## Rb2Na2MgPo3 (No. 216)
ML-r2SCAN+rVV10 results
energy separation between the two lowest conduction bands: 1.76 eV

## Lu5Hf5TaBiN10 (No. 107)
ML-r²SCAN results
lowest bare plasma energy over all polarisations: 1.88 eV

## Sc3Ga2Ge2 (Immm)
ML-r²SCAN results
elastic stiffness constant C33: 178 GPa

## chromium aluminum iridium oxide (CrAlIrO6) (No. 163)
ML-r2SCAN+U results
electronic DOS at the Fermi energy: 0.213 per eV per atom

## silver tin fluoride (AgSnF6) (No. 9)
ML-r2SCAN shifted to the HSE06 gap results
ideal solar cell efficiency η (thickness L = 0.5 μm, direct absorption): 3.8 %

## La4As2PTe (P2/m)
ML-r2SCAN+rVV10 results
imaginary dielectric function ε2 (interband only) at 1.25 eV: 0.434

## LiMgInCoPt3 (No. 139)
ML-r²SCAN results
lowest bare plasma energy over all polarisations: 4.12 eV

## GaSi3 (Pmma)
ML-r²SCAN results
lowest bare plasma energy over all polarisations: 1.89 eV